Task: estimate the ML-r²SCAN+rVV10 result for Ca2CdS3 [Cc] (remark: without LO-TO splitting).
Answer: highest optical phonon frequency at Γ 311 cm⁻¹

Q: What does ML-r²SCAN+rVV10 give for AlIn4GeSe3 [Pmma]?
A: The shear elastic modulus is 18.4 GPa.